Predictions of a model fitted to DFT (not first-principles results):

We ran ML-r2SCAN with HSE06's shift on amorphous B$_{34.2}$Na$_{9.6}$O$_{56.1}$ (remark: a learned potential made the glass; this method failed a lab check) and found that its predicted Tauc gap energy E$_{T}$ is 7.13 eV.

When the Tl (0001)/HfO$_{2}$ (001) (baddeleyite structure) interface is calculated with ML-r2SCAN+rVV10 (remark: this method failed a lab check), the work of separation (WoS) is 0.54 J/m².

When Mg1 P14 Sn1 in #62 is calculated with ML-DFT-r2SCAN, the hole effective mass m$_{p}$* is 1.53 mₑ.

When amorphous antimony-tellurium-sulfur (31 at.% Sb, 20 at.% Te and 49 at.% S) is calculated with ML-r2SCAN+rVV10 (remark: a learned potential made the glass), the ρ is 4.49 g/cm³.

When an As-site vacancy in As3 Ge1 K5 in #62 (Δμ at the growth limit of lowest defect ΔH$_{f}$) is calculated with ML-r2SCAN with HSE06 band edges (remark: further charges may be stable), the formation energy (E$_{F}$ = E$_{g}$/2) is 0.79 eV.

We ran ML-DFT-r2SCAN on Cd1 Mg1 O8 S2 in #14 and found that its hole effective mass m$_{p}$* is 3.9 mₑ.

When Ba1 Mo1 N4 Zr1 in #20 is calculated with ML-DFT-r2SCAN, the hole effective mass m$_{p}$* is 1.59 mₑ.

We ran ML-DFT-r2SCAN on Nb4GaC2As in P-6m2 and found that its B$_{0}$ is 199 GPa.

We ran ML-r2SCAN+rVV10 with HSE06 band edges on Hf(0001) on SnO2-ended BaSnO3(001) (cubic perovskite structure) and found that its electron barrier height is -0.69 eV.

When As4 Ca3 O9 in #160 (temperature: 300) is calculated with ML-DFT-r2SCAN, the directionally averaged lattice thermal conductivity κ$_{l}$ at 300 K for a monoisotopic composition (Peierls–Boltzmann equation, r2SCAN) is 1.37 W/mK.

We ran ML-r2SCAN+rVV10 on O1 Sc1 Se12 Y10 in #87 and found that its B$_{0}$ is 77 GPa.

We ran ML-DFT-r2SCAN on a neutral Zn-site vacancy in F1 P1 Sr1 Zn1 in #129 (Zn-rich chemical potentials) and found that its ΔE$_{f}$ is 1.97 eV.

When amorphous silicon-sulfur (33 at.% Si and 67 at.% S) is calculated with ML-r2SCAN+D3 (remark: a learned potential made the glass), the predicted bandgap without tail states is 3.13 eV.

When amorphous Sn$_{20.7}$Ga$_{11.1}$Zn$_{5.2}$O$_{63.1}$ is calculated with ML-r2SCAN+rVV10 (remark: a learned potential made the glass), the ρ is 6.18 g/cm³.

When NbTe2 on F-terminated diamond(001) is calculated with ML-r2SCAN with HSE06 band edges (remark: this method failed a lab check), the electron barrier height is 1.33 eV.

We ran ML-r2SCAN+rVV10 on a (11$\bar{2}$6)-oriented Li1 Se8 Sr4 Tm3 surface in #166 and found that its work function φ is 2.27 eV.

When CuInSe$_{2}$ (101) covered by AuI (001) is calculated with ML-r2SCAN+rVV10 with HSE06 band edges, the valence band discontinuity ΔE$_{v}$ (positive if higher in the film) is 0.29 eV.

We ran ML-DFT-PBEsol on a (112)-oriented Ga4 La2 Pd3 Pt1 surface in #115 and found that its surface formation energy is 1.17 J/m².

We ran ML-r2SCAN+rVV10 on Hf0.59Ge0.21Al0.2O1.9 glass (remark: a learned potential made the glass) and found that its ΔE$_{f}$ is -3.20 eV atom⁻¹.

We ran ML-r2SCAN on a learned potential's paths on C migration by the interstitial mechanism in Zr7TaC8 in Fm-3m (path: the easiest) and found that its E$_{mig}$ is 0.82 eV.

When MnPdSn4 in P-4m2 is calculated with ML-r2SCAN+rVV10, the B$_{0}$ is 71 GPa.

When amorphous Zr53Bi31Nb9B7 oxide is calculated with ML-r2SCAN+rVV10 (remark: a learned potential made the glass), the ρ is 6.35 g/cm³.

We ran ML-DFT-r2SCAN on Cs3Na3HgF8 in R-3m and found that its electron effective mass is 0.79 mₑ.

When a (11$\bar{2}$0)-oriented Ga2 In3 La3 Pd5 Sn1 surface in #156 is calculated with ML-RPBE, the RPBE adsorption energy of OH is -1.18 eV.

When a Fe atom occupying a Hf lattice site in Hf1 O2 in #14 is calculated with ML-DFT-r2SCAN (remark: further charges may be stable), the acceptor ionization energy (0/−1) is 1.08 eV.

When Rb4VS4 in Pnma is calculated with ML-r2SCAN+rVV10, the G is 9.5 GPa.

We ran ML-DFT-r2SCAN on Ge in Cu at 550 K and found that its grain-boundary segregation free energy ΔG$_{seg}$ is -0.39 eV.

We ran ML-r2SCAN with HSE06 band edges on a N atom occupying a S lattice site in Al1 Be1 La3 S7 in #173 (Δμ at the growth limit of lowest defect ΔH$_{f}$) (remark: further charges may be stable) and found that its formation energy (E$_{F}$ = E$_{g}$/2) is 2.09 eV.

We ran ML-DFT-r2SCAN on Y2ScFe2Ni8Ag3 in Pmma (remark: without LO-TO splitting) and found that its highest optical phonon frequency at Γ is 313 cm^-1.

When Ge interstitial migration in As2 Ge1 Si1 in #6 (ion charge: 3, path: the easiest) is calculated with ML-HSE06 on a learned potential's paths, the E$_{mig}$ is 0.42 eV.

When amorphous germanium-silicon-selenium-sulfur (8 at.% Ge, 11 at.% Si, 15 at.% Se and 66 at.% S) is calculated with an ML model of a learned potential, the ρ is 2.27 g/cm³.

We ran ML-r2SCAN+rVV10 on amorphous Nb$_{29.5}$Zr$_{6}$O$_{21.9}$N$_{42.6}$ (remark: a learned potential made the glass) and found that its Young's modulus E is 138 GPa.